Machine-learned estimates follow: all values approximate what the named method would give, and none is a calculation or measurement. Some random noise has been added.

For a system consisting of Cu(111) bonded to ilmenite-type ZnTiO3(0001) with 10.5 atoms/nm² of N in between (remark: not checked against measurements), the estimated r2SCAN work of separation (relaxed separated slabs minus the joined interface, per unit area, with the impurity on its preferred side) is 0.1 J/m2.
Q: What is the estimated HSE06 complex binding energy (sum of the two neutral formation energies minus that of the neutral pair) for one In atom in place of a host Ge atom immediately neighbouring one Cr atom in place of a host Ge atom in SiGe (F-43m)? A: about 0.72 eV.
The short answer is that the estimated r2SCAN+rVV10 relaxed work of separation (cost per unit area of detaching the film, with the impurity on the more favourable face) for the W(110)/N-ended TaN(10-12) (tungsten carbide structure) junction incorporating 2.3e14 H atoms per square centimetre (remark: this method has passed no lab check, and failed one on pairs that react) is 3.6 J/m².
This section concerns W(110) bonded to MoN(10-11) (δ-MoN structure) with H impurities at 3.5e14 cm⁻² in between (remark: not checked against measurements), whose relaxed work of separation (impurity left on the energetically preferred surface) in estimated r2SCAN is 3.3 J/m².
Within estimated r2SCAN, the bulk-to-interface segregation energy for Na at an interstitial site at the interface between GdSi and Ge(110) (remark: an idealized interface) comes to about -2.0 eV.
In estimated HSE06, the total association energy (energy released when the vacancy and all dopants come together, all species neutral) associated with a dopant-vacancy complex of composition Al2ZnV in Si (Fd-3m) is 4.30 eV.
For the nearest-neighbour configuration of Ba occupying one Si site and W on the Si sublattice in SiGe (remark: all defects neutral), the pairwise binding energy expected from estimated HSE06 is about 0.91 eV.
Estimated r2SCAN | Be on the Ge sublattice where Ag (fcc) meets Ge(110) (remark: an idealized interface) | segregation energy (best interface site versus semiconductor bulk, negative values favour pile-up) | -0.02 eV
The estimated r2SCAN data give the interfacial segregation energy (energy at the preferred interface site, taking the semiconductor interior as zero) for the Ag_i defect at the interface between Sb and Si(111) (remark: an idealized interface) as about -2.04 eV.
With exchange and correlation described by estimated r2SCAN, the work of adhesion (energy per area to part the interface into relaxed surfaces, leaving the impurity where the energy is lower) for the Sn(100)/rock salt-type HfC(001) interface after the addition of 4.7 atoms/nm² of O (remark: not checked against measurements) is 1.34 J/m2.
For the neutral-pair binding energy of vanadium at a site normally held by In in the first coordination shell of Se on the O sublattice in bixbyite In2O3, estimated HSE06 yields 0.2 eV.
In the estimated r2SCAN+rVV10 description of NaCl(001) (rock salt structure) coated with Sb(0001), with C at 6.5 atoms per nm² at the boundary (remark: this method failed a lab check: a work of adhesion's change between two substrates), the relaxed work of separation is 0.43 J/m².
The estimated r2SCAN+rVV10 functional places the film-substrate work of separation (including relaxation, with the impurity remaining on the surface where it is more stable) for VSi-ended A15-type V3Si(001) covered first with 0.46 ML of Cl and then with Cu(001) (remark: this method has passed no lab check, and failed one on pairs that react) at about 0.8 J/m2.
For Pt-ended PtCoO2(0001) (delafossite structure) covered first with N at a dose of 6.3e14 cm^-2 and then with Pt(111) (remark: not checked against measurements), the estimated r2SCAN separation energy per unit area (after relaxation, impurity kept on the side that minimizes the energy) is about 2.21 J/m².
